Crystal  Space group  Case  Functional  Remark  Result
a-(Al<sub>2</sub>O<sub>3</sub>)<sub>0.381</sub>(SrO)<sub>0.433</sub>(La<sub>2</sub>O<sub>3</sub>)<sub>0.112</sub>(SiO<sub>2</sub>)<sub>0.075</sub>  -  -  ML-DFT-r2SCAN  a learned potential made the glass  formation energy per atom (ΔE<sub>f</sub>) -3.3 eV/atom
LuTa/a-ZrO<sub>2</sub> interface  -  -  ML-DFT-r2SCAN  a learned potential made the glass  ideal work of separation with unrelaxed surfaces 4.3 J m-2
La<sub>2</sub>Ir<sub>2</sub>Ge  C2/c  -  ML-DFT (LDA)  -  estimated energy gap 0.0 eV
amorphous SiO<sub>2</sub>/HfO<sub>2</sub> with a mixed-oxide dipole layer (75% C, 25% Gd)  -  -  ML-DFT-r2SCAN  a learned potential made the glass; this method failed a lab check; the HfO2 is largely crystalline  ΔVt -0.56 V
Ti<sub>3</sub>Fe<sub>8</sub>Al  P-6m2  (0001) surface  ML-DFT-r2SCAN  -  work function Φ 4.3 eV
amorphous SiO<sub>2</sub>/HfO<sub>2</sub> with a mixed-oxide dipole layer (75% P, 25% Sn)  -  -  ML-DFT-r2SCAN  a learned potential made the glass; this method failed a lab check; the HfO2 is largely crystalline  ΔVt -0.42 V
W(110)/Ca-terminated orthorhombic perovskite-type CaZrO<sub>3</sub>(010)  -  -  ML-r²SCAN+rVV10 with HSE06 band edges  -  n-type Schottky barrier 1.2 eV
BaLaAlTiO<sub>6</sub>  F-43m  -  ML-r²SCAN, averaged at 300 K, over all directions  -  average effective mass of holes 1.8 m_e